Source of all values: a machine-learned model estimating the named method's output, not calculations or measurements. Some random noise has been added.

Modelling interstitial hydrogen at the a-Mg0.8Al0.2O1.1/Si(100) interface (remark: an idealized interface; a learned potential made the glass) with ML-estimated r2SCAN, one finds that the segregation energy per dopant atom is -1.12 eV.
With ML-estimated r2SCAN, the dopant segregation energy (positive if the dopant prefers the semiconductor interior to every interface site) for Tl on Ge(111) with the zirconium interstitial at the interface (remark: an idealized interface) is -2.2 eV.
The ML-estimated HSE06 result for the attachment energy (one extra neutral interstitial joining a neutral cluster, positive if bound) of the dopant-decorated vacancy B2V in Si-I with interstitial gold attached is 5.46 eV.
The value we adopt for the ML-estimated HSE06 pair binding energy (neutral defects, positive means attraction) of In on Si's site next to Pt on Ge's site in zinc-blende SiGe (F-43m, an ordered alloy) is 0.26 eV.
For the Os(0001)/MoN(10-10) (δ-MoN structure) interface with titanium at 7.0 atoms per nm² (remark: this method has passed no lab check, and failed one on pairs that react), the ML-estimated r²SCAN+rVV10 interfacial work of separation is 3.7 J/m2.
Within the ML-estimated HSE06 approximation, the overall binding energy for a dopant-vacancy complex of composition SSeV in diamond-cubic germanium (remark: all defects neutral) takes the value 4.47 eV.
